Machine-learning estimates, not calculations

InP, +1 state of interstitial K, zinc-blende / surrogate r2SCAN / migration barrier: 1.11 eV
Al2O3 (C2/m), phosphorus hopping via vacancies, θ-phase, on Al's site, paired with a vacancy of Al, charge -1 / surrogate r2SCAN / rate-limiting migration barrier: 3.45 eV
fcc Ir, Nb_Ir + V_Ir complex / surrogate r2SCAN / migration energy: 2.47 eV
GaSb (F-43m), Ti(i) in the +2 charge state, zinc-blende / ML-estimated r2SCAN / long-range migration barrier: 1.26 eV
HfSiO4, Se interstitial with charge +6, zircon-type / surrogate r2SCAN / rate-limiting migration barrier: 2.04 eV
AlN (P63mc), interstitial Sc diffusion, wurtzite, charge +1 / ML-estimated HSE06 / diffusion barrier: 1.73 eV
zinc-blende CdTe, Ta interstitial in charge state +4 / estimated HSE06 / migration enthalpy: 1.59 eV
Ga2O3 (C2/m), +1 state of Pd in interstitial configuration, β-phase / ML-r2SCAN / kinetic barrier to long-range diffusion: 0.26 eV
fluorite CaF2, Se_i in charge state +1 / estimated r2SCAN / diffusion barrier: 1.22 eV
bulk 2H-MoS2, +2 state of mobile interstitial Re / estimated r2SCAN / kinetic barrier to long-range diffusion: 1.22 eV
BN, mobile interstitial Cr, q = +2, hexagonal / ML-predicted HSE06 / long-range migration barrier: 0.45 eV
BeO, Ge interstitial carrying total charge +2, wurtzite / ML-estimated HSE06 / migration energy: 1.4 eV
ZnTe, substitutional W on the Zn sublattice diffusing with a Zn vacancy carrying total charge +2, zinc-blende / ML-estimated HSE06 / activation energy for migration: 1.92 eV
BAs (F-43m), interstitial Cr diffusion, zinc-blende, charge +1 / ML-estimated r2SCAN / migration barrier: 1.45 eV
bixbyite In2O3, C_int in the +4 charge state / ML-predicted r2SCAN / migration barrier: 1.7 eV
GaN, Sc on interstitial sites carrying total charge +3, wurtzite / ML-estimated r2SCAN / migration barrier: 1.53 eV
HfZrO4 (Pc), Cu interstitial [+1], ordered ferroelectric / ML-r2SCAN / long-range migration barrier: 1.14 eV
GaP, S interstitial carrying total charge +2, zinc-blende / ML-r2SCAN / long-range migration barrier: 1.43 eV
YF3 (Pnma), Nb in interstitial configuration in charge state +1, orthorhombic / ML-r2SCAN / migration barrier: 1.43 eV
SiC, As on interstitial sites in charge state +1, 4H / ML-estimated r2SCAN / migration barrier: 2.2 eV
Sc2O3, -3 state of substitutional La on the Sc sublattice diffusing with a Sc vacancy, bixbyite / ML-estimated r2SCAN / migration enthalpy: 2.84 eV
Si2N2O (Cmc21), Mn interstitial [+3], orthorhombic / estimated r2SCAN / migration barrier: 0.67 eV
TiO2 (I41/amd), Sb migration by the vacancy mechanism, anatase, on Ti's site, paired with a vacancy of Ti, charge -3 / ML-HSE06 / energy barrier for diffusion (excluding formation): 2.72 eV
Y2O3, B_i, q = +3, bixbyite / ML-r2SCAN / kinetic barrier to long-range diffusion: 1.89 eV